| compound | space group | system | theory | remark | result |
|---|---|---|---|---|---|
| ZnF₂ | #136 | fluorine vacancy defect (Vac_F) | ML-DD-RSH-CAM | further charges may be stable | ε(-/0) − Ev 8.28 eV |
| monoclinic Al₂O₃(100) on CoF₂(100) | - | - | ML-r2SCAN+rVV10 | this method failed a lab check | work of separation 0.96 J/m^2 |
| AgTi₄B₆ | #65 | - | ML-DFT-r2SCAN | - | bulk resistivity at room temperature 22.9 micro-ohm cm |
| SrS(100) slab | #225 | - | ML-RPBE | - | RPBE adsorption energy of OH 1.38 eV |